A fitted model's guesses for real and hypothetical materials (not first-principles results)

According to ML-r²SCAN+rVV10, the SrCl<sub>2</sub> bilayer (remark: this method failed a lab check) has an interlayer separation energy of 0.266 J/m^2.